ML-r2SCAN+rVV10 gives Pt(111) on RuB2(110) (ruthenium diboride structure) (remark: this method failed a lab check) a work of interfacial separation per unit area of 4.22 J/m^2.
ML-r2SCAN meta-GGA gives CsB3Se5 (P21212) an optical dielectric constant calculated with r2SCAN of 4.43.
ML-r2SCAN meta-GGA gives Ti4Zn5Sn (C2/m) a bulk elastic modulus of 109 GPa.
ML-HSE06 + spin-orbit coupling predicts that Zn0.375Cd0.625Se/In0.25Al0.6875Ga0.0625As on GaSb(001) (remark: this method failed a lab check) has a VBO (Zn0.375Cd0.625Se relative to In0.25Al0.6875Ga0.0625As) of -0.64 eV.
ML-r2SCAN meta-GGA predicts that the (010) facet of Na2GeO3 (Cc) (from the bulk band edges) has a valence band maximum below the vacuum level of 5.52 eV.
ML-r2SCAN meta-GGA predicts that CaMo/amorphous ZrO2 (remark: a learned potential made the glass; this method failed a lab check) has an effective work function of the metal on the dielectric of 3.56 eV.
ML-r2SCAN meta-GGA gives the (01-12) facet of Li7Al8Zn4Au21 (R3m) a work function φ of 4.26 eV.
ML-DD-RSH-CAM predicts that Zr(O) in CaTi2O5 (C2) (remark: further charges may be stable) has a (0/+) CTL above the VBM of 4.66 eV.
ML-r2SCAN+rVV10 gives the Pm-3m Ca3SnO(110)/Pnma SnSe(100) interface (remark: this method failed a lab check) an interface separation energy of 0.85 J/m^2.
ML-r2SCAN with HSE06 band edges gives MoNi3 deposited on Ga2AsSb(001) (remark: this method failed a lab check) a Schottky barrier height for electrons of 0.16 eV.
ML-r2SCAN with HSE06 band edges predicts that Si on Ti's site in Ca2Ti3O8 (C2/m) (in the growth that favours it most) (remark: further charges may be stable) has a defect formation energy E^f for a mid-gap Fermi level of 0.71 eV.
an ML model of a dielectric-dependent hybrid + spin-orbit coupling predicts that the BiAlO3/Sr0.5Ca0.5ZrO3 heterojunction grown on SrTiO3(001) (remark: this method failed a lab check) has a CBO (Sr0.5Ca0.5ZrO3 relative to BiAlO3) of 2.22 eV.
ML-r2SCAN+rVV10 with HSE06 band edges gives Si(i) in Re3SiAs6 (I4/mmm) (growth conditions giving the lowest defect formation energy) (remark: further charges may be stable) a defect formation energy E^f for a mid-gap Fermi level of 3.69 eV.
an ML model of a dielectric-dependent hybrid + spin-orbit coupling predicts that the La0.5Bi0.5ScO3/BaTiO3 heterojunction grown on KTaO3(001) (remark: this method failed a lab check) has a CBO (BaTiO3 relative to La0.5Bi0.5ScO3) of -1.37 eV.
ML-HSE06 hybrid DFT gives the (112) facet of Cs2Sb6Pd3S19 (Pbcn) (from the bulk band edges) a valence band maximum below the vacuum level of 5.66 eV.
ML-r2SCAN meta-GGA predicts that crystalline Co/amorphous HfSiO4, with 2 O/nm² at the interface (remark: a learned potential made the glass; this method failed a lab check) has an effective work function of the metal on the dielectric of 5.03 eV.
ML-r2SCAN+rVV10 with HSE06 band edges gives the NiSi2(111)/monolayer MoSe2 contact (remark: this method failed a lab check) a Schottky barrier height for electrons of 0.70 eV.
ML-r2SCAN meta-GGA gives Y2Pd3Al9 (C2/c) a G-modulus of 77 GPa.
an ML model of the study of adsorption in HSE06+D4 (starting from r2SCAN's structures) gives the (010) facet of CdMg17PdTe18 (Pmn21) an adsorption energy of sulfur from HSE06 with the D4 dispersion correction of -0.26 eV.
ML-r2SCAN with hybrid band edges gives the amorphous Ca0.6Si0.4O1.2N0.13/GaSb interface (remark: a learned potential made the glass; this method failed a lab check) a CBO (Ca0.6Si0.4O1.2N0.13 relative to GaSb) of 2.56 eV.
ML-r2SCAN+rVV10 gives BL MgMoTeS6 (remark: this method failed a lab check) a separation work of 0.288 J/m^2.
ML-HSE06 hybrid DFT predicts that the (0001) surface of MgSi4H8C4O12 (P3m1) (from the bulk band edges) has a valence band maximum below the vacuum level of 6.86 eV.
ML-r2SCAN+rVV10 with HSE06 band edges gives the P42/mnm RuO2(101)/P-1 HfZrO4(101) [baddeleyite (-101)] interface (remark: this method failed a lab check) a Schottky barrier height for electrons of 2.91 eV.
ML-r2SCAN meta-GGA predicts that neutral v(Ga) in GaP (P63mc) (Ga-rich growth conditions) has a formation energy E_f of 4.69 eV.
ML-r2SCAN with HSE06's shift predicts that a-Ge–Sb–Te (26 at.% Ge, 22 at.% Sb and 52 at.% Te) (remark: a learned potential made the glass; this method failed a lab check) has a predicted Eg (Tauc) of 0.48 eV.
an ML model of a dielectric-dependent hybrid + spin-orbit coupling predicts that KTa0.5Sb0.5O3/Ba0.5Ca0.5TiO3 on KNb0.5Sb0.5O3(001) (remark: this method failed a lab check) has a CBO (Ba0.5Ca0.5TiO3 relative to KTa0.5Sb0.5O3) of -1.07 eV.
ML-r2SCAN+rVV10 predicts that TlAgUSe3 (Cmcm) has a bare plasma frequency ωpl of 0.99 eV.
ML-r2SCAN+rVV10 predicts that the CuAl2-type Ta2Si(101)–RuAl(110) interface (remark: this method failed a lab check) has a work of interfacial separation per unit area of 4.48 J/m^2.
ML-r2SCAN meta-GGA predicts that In4Te3 (R-3m) has a bare plasma frequency ωpl of 3.76 eV.
ML-r2SCAN meta-GGA gives amorphous SiO2/HfO2 with a dipole layer of Ce oxide (10.9×10¹⁴ cations/cm²) (remark: a learned potential made the glass; this method failed a lab check; the HfO2 is largely crystalline) a ΔVt of -0.486 V.
ML-r2SCAN meta-GGA predicts that Li5SbO5 (C2/c) (temperature: 300) has a mean κ_lat at 300 K with no phonon–isotope scattering (r2SCAN phonon BTE) of 4.8 W/(m·K).
ML-r2SCAN with HSE06 band edges gives N(Cu) in Cu7Si16SnN24 (P-1) (growth conditions giving the lowest defect formation energy) (remark: further charges may be stable) a defect formation energy E^f for a mid-gap Fermi level of 3.71 eV.